Source of all values: a machine-learned model estimating the named method's output, not calculations or measurements. Some random noise has been added.

For an Al–Sb defect pair (Al_i–Sb_Se) in zinc-blende ZnSe, the binding energy Eb for neutral defects (positive means attraction) at the estimated HSE06 hybrid DFT level of theory is 3.1 eV.
Q: What is the estimated r2SCAN meta-GGA interface segregation energy for bismuth occupying one Si site placed at the K-on-Si(001) interface (remark: an idealized interface)? A: about -2.2 eV.
For the interface segregation energy for a substitutional magnesium atom in the interfacial region of NiB (relaxed from COD 9008947)/Si(001) (remark: an idealized interface), the estimated r2SCAN meta-GGA value is -2.2 eV.
For an interface holding 9.2 oxygen atoms per square nanometre between Mg(0001) and baddeleyite-structured HfO2(-111) (remark: not checked against measurements), we find the estimated r2SCAN meta-GGA relaxed work of separation (cost per unit area of detaching the film, with the impurity on the more favourable face) to be 2.0 J m-2.
The estimated HSE06 hybrid DFT data give the binding energy (positive if they attract) (between neutral defects) for the Zn(i)–Ru(Zr) complex in zircon-type ZrSiO4 as 5.2 eV.
In the estimated HSE06 hybrid DFT description of Be on Si's site next to F on O's site in HfSiO4 (I41/amd), the E_bind (positive = bound) for neutral defects is 6.9 eV.
Within the estimated HSE06 hybrid DFT approximation, the E_bind (> 0 is attractive) for neutral pair from neutral constituents for the Mg–Na complex (Mg_B–Na_B) in cubic boron arsenide takes the value 1.1 eV.
Our estimated HSE06 hybrid DFT estimate of the total vacancy-dopant binding energy for a vacancy decorated with one In and one Sn on adjacent substitutional sites in diamond cubic Si (Fd-3m) (remark: all defects neutral) is 2.7 eV.
Estimated binding energy of the complex (positive if bound) for neutral pair from neutral constituents for the tantalum-arsenic pair (Ta_i–As_In) in InGaZnO4 (P2/m, No. 10, chemically ordered alloy) (estimated HSE06 hybrid DFT): 2.7 eV.
With exchange and correlation described by estimated r²SCAN+rVV10, the separation energy per unit area (after relaxation, impurity kept on the side that minimizes the energy) for Fe(110) bonded to MgSiN2(100) with 4.7 atoms of carbon per square nanometre in between (remark: this method failed its lab check) is about 2.27 J m-2.
With the estimated HSE06 hybrid DFT functional, the binding energy (positive if they attract) (between neutral defects) for N in an interstitial position complexed with a Hf-for-Si substitution (N_i–Hf_Si) in zinc-blende Si0.5Ge0.5 (ordered alloy structure) works out to 1.7 eV.
For Mo3P (relaxed from COD 4333614) on Si(111) with a substitutional indium atom at the interface (remark: an idealized interface), estimated r2SCAN meta-GGA gives the segregation energy per atom (most stable interface position minus a position inside the semiconductor) as about -1.0 eV.
In this work, the solute segregation energy (energy with the dopant at its preferred interface site less that with it in the semiconductor) for an interstitial sulfur atom at the junction of Y2Au and SiGe(001) (remark: an idealized interface) at the estimated r2SCAN meta-GGA level is -6.38 eV.
For the Ba_Si–Na_Si pair in zinc-blende SiGe (ordered arrangement of the alloy atoms), the binding energy (positive if they attract) (between neutral defects) expected from estimated HSE06 hybrid DFT is about 1.96 eV.
For the total binding energy (neutral cluster relative to all its separate neutral parts, positive if bound) for a vacancy decorated with three As on adjacent substitutional sites in diamond cubic silicon (Fd-3m, cubic), the estimated HSE06 hybrid DFT value is 5.4 eV.
Q: What is the estimated r2SCAN meta-GGA interfacial dopant segregation energy for nitrogen on a host lattice site sitting between the HfN film and the Si(001) surface (remark: an idealized interface)? A: -1.6 eV.
For reference, the estimated HSE06 hybrid DFT association energy (isolated defects minus complex) for neutral pair from neutral constituents for a V_O-Fe_i pair in bixbyite In2O3 is about 0.65 eV.
The interfacial segregation energy for an interface between Nb3Pt and Si(110) containing germanium on a host lattice site (remark: an idealized interface), according to estimated r2SCAN meta-GGA, is about -0.44 eV.
